monoclinic Br6 Ir1 Pb1 in C2/m was studied in ML-DFT-HSE06, where its predicted band gap equals 0.45 eV.

hexagonal Ca2 F6 Sr1 in P-6 was studied in ML-DFT-HSE06, where its predicted band gap equals 9.45 eV.